Estimated by a model fitted to DFT

{"formula": "film of trigonal Ti3O (0001) on hexagonal Hf2S (0001)", "xc": "estimated r2SCAN+rVV10", "W_sep [J m⁻²]": 4}
{"formula": "film of hexagonal Zr5Si3 (10-11) on cubic MgAu (111)", "xc": "estimated r2SCAN+rVV10", "W_sep [J m⁻²]": 2.7}